1. Pd3Be on an amorphous SiO2 substrate: ML-r2SCAN meta-GGA (remark: a learned potential made the glass; this method failed a lab check) eWF 4.62 eV
2. crystalline HfSiN2 on an amorphous Al2O3 substrate: ML-r2SCAN meta-GGA (remark: a learned potential made the glass; this method failed a lab check) eWF 4.29 eV
3. Sr3Mn on an amorphous ZrO2 substrate: ML-r2SCAN meta-GGA (remark: a learned potential made the glass; this method failed a lab check) eWF 3.55 eV
4. largely disordered WCr on an amorphous SiO2 substrate: ML-r2SCAN meta-GGA (remark: a learned potential made the glass; this method failed a lab check) eWF 4.15 eV
5. Sr3Ir on amorphous HfSiO4: ML-r2SCAN meta-GGA (remark: a learned potential made the glass; this method failed a lab check) eWF 3.66 eV
6. Ta3Ru on an amorphous HfSiO4 substrate: ML-r2SCAN meta-GGA (remark: a learned potential made the glass; this method failed a lab check) eWF 4.15 eV
7. CdRu on an amorphous HfSiO4 substrate, with 4.5 O/nm² at the interface: ML-r2SCAN meta-GGA (remark: a learned potential made the glass; this method failed a lab check) eWF 4.83 eV
8. crystalline Ti3AlN4 on amorphous ZrO2: ML-r2SCAN meta-GGA (remark: a learned potential made the glass; this method failed a lab check) eWF 3.61 eV
9. crystalline W3Mo on an amorphous HfSiO4 substrate: ML-r2SCAN meta-GGA (remark: a learned potential made the glass; this method failed a lab check) eWF 4.32 eV
10. Sr3Ru on an amorphous Al2O3 substrate, with 4.5 O/nm² at the interface: ML-r2SCAN meta-GGA (remark: a learned potential made the glass; this method failed a lab check) eWF 3.12 eV
11. GaLu on amorphous Al2O3: ML-r2SCAN meta-GGA (remark: a learned potential made the glass; this method failed a lab check) eWF 3.45 eV
12. Ta3Tc on an amorphous HfSiO4 substrate: ML-r2SCAN meta-GGA (remark: a learned potential made the glass; this method failed a lab check) eWF 4.15 eV